Surrogate-model predictions:

crystal, space group, method, absorption cross section per unit volume of a small sphere in water from 400 to 700 nm [μm²/μm³]
Ta₆Mo₅Zn, Immm, ML-r2SCAN, 11.1
TiNbNi₂, P4/mmm, ML-r2SCAN, 13.7
Mn₅Ir₂Zn₂, C2/m, ML-r2SCAN, 11.5
BaSn₂Sb₂, R3̄m, ML-r2SCAN, 7.80
Sn₆TeS₅, C2/m, ML-r2SCAN+rVV10, 8.36
Mg₅Mn₃Al₂, Cmce, ML-r2SCAN, 15.2
Ca₃Ga₄Al₂, C2/m, ML-r2SCAN, 12.6
La8Al3ZnIr4C4, P4/mmm, ML-r2SCAN, 19.2
CoCu₉Y₂, P4/mmm, ML-r2SCAN, 19.4
MgRuAsF, P4/nmm, ML-r2SCAN, 13.1
VZn₄Fe₃Ru₉W, P6̄m2, ML-r2SCAN, 8.50
URh₂In, Imm2, ML-r2SCAN, 11.1